Approximate values: calculated results with some random noise added.

Here the electron barrier for CoAl(110) on top of MgO(001) (rock salt structure) is given by approximate r2SCAN+rVV10 with HSE06 band edges as about 4.10 eV.
We report the approximate r2SCAN+rVV10 with HSE06 band edges electron barrier for Cr(110) on top of ThO$_2$(111) (fluorite structure) as about 1.7 eV.
With approximate r2SCAN+rVV10 with HSE06 band edges, the electron barrier for a tetragonal TiAl$_3$(001) contact on tetragonal AlInAs$_2$(001) [zincblende (100)] (remark: this method failed a lab check: a barrier's change between two metals on one substrate) is about 0.8 eV.
Density functional theory with approximate r2SCAN with HSE06 band edges puts the electron barrier for an Au$_3$In/AlGaAs$_2$(001) stack (remark: this method failed its lab check) at about 1.29 eV.
Q: What is the approximate r2SCAN+rVV10 with HSE06 band edges electron barrier for Ti$_2$CCl$_2$/monolayer h-BN? A: 4.18 eV.
Turning to the 4H-SiC–a-Ta$_{0.6}$Si$_{0.4}$O$_{1.4}$N$_{0.6}$ interface (remark: a learned potential made the glass; this method failed a lab check: barrier for electrons), the approximate r2SCAN with hybrid band edges electron barrier amounts to 0.02 eV.
Q: What is the approximate r2SCAN with HSE06 band edges electron barrier for a RhGa/Si(110) stack (remark: this method failed its lab check)? A: about 0.6 eV.
The predicted electron barrier for C2/c Ta6S(10-1) on P42/nmc HfO2(001) (remark: this method failed a lab check: a barrier's change between two metals on one substrate), using approximate r2SCAN+rVV10 with HSE06 band edges, is about 1.42 eV.
The value we adopt for the approximate r2SCAN+rVV10 with HSE06 band edges electron barrier of a C15 NdMg$_2$(100) contact on cubic PbSe(100) (remark: this method failed a lab check: a barrier's change between two metals on one substrate; 4f levels left out) is about -0.04 eV.
Entry for Hf(0001) on top of ZnGa$_2$O$_4$(001) (spinel structure) (remark: the interface didn't stay intact): approximate r2SCAN+rVV10 with HSE06 band edges electron barrier = about 0.1 eV.
We report the approximate r2SCAN with HSE06 band edges electron barrier for a TiSi/Si(001) stack, with segregated B (remark: this method failed its lab check) as about 0.37 eV.
